Estimated by a model fitted to DFT

Compound	Space group	System	Functional	Result
monoclinic HfO2	P2_1/c, No. 14	W_{Hf}–Na_{i} pair	surrogate HSE06	binding energy ((W_{Hf}-Na_{i}) (q = 0) formed from W_{Hf} (q = -1) + Na_{i} (q = +1), positive if bound) 0.54 eV
wurtzite GaN	P6_3mc, No. 186	Cl_{N}–Mn_{Ga} pair	surrogate HSE06	binding energy ((Cl_{N}-Mn_{Ga}) (q = +1) formed from Cl_{N} (q = +2) + Mn_{Ga} (q = -1), positive if bound) 1.49 eV
theta-Al2O3	-	Be_{Al}–Si_{Al} pair	ML-estimated HSE06	binding energy (EF at the VBM, positive if bound) -0.36 eV
beta-Ga2O3	C2/m, No. 12	In_{Ga}–Li_{i} pair	ML-estimated HSE06	binding energy (neutral pair from neutral constituents, positive if bound) 0.03 eV